Estimates, from a fitted model

compound | ML-estimated electron effective mass [m₀]
Hg₁.₆₅Cd₂.₃₅S₄: 0.133
MgCr₂Se₄: 0.486
Fe₃BiTeSe₃Br₂₂: 4.65
Cs₃SmMg₃SbP₃: 0.51
Na₀.₉₆Rh₀.₉₇Ti₁.₀₃O₄: 1.59
Sr₆Tl₉As₃Se₂S₁₃: 0.431
CsNdS₂O₈: 2.61
CsAsSe: 0.80
CsCl₂ (space group I4₁/a): 2.83
RbK₂IrO₃ (space group Pmmn): 3.28
Hg₀.₈₄Cd₀.₁₆Se: 0.0421
Li₂La₃Fe₂As₅: 0.85
Cd₃N₂: 0.0484
KSbSi3O9: 0.61
EuAsS₃: 1.33
Ho₂InAsP₂: 0.340
Ba(BeSb)₂: 0.437
ordered Al₀.₅In₀.₅Sb: 0.070
BaSr4Co2O8: 6.6
BeBiI₃Br₂: 0.63
NiO₂: 0.83
ScSe₄As: 0.69
Pr₂CdS₄: 0.365
Mn₃InGaO₆ (space group R3̄m): 0.330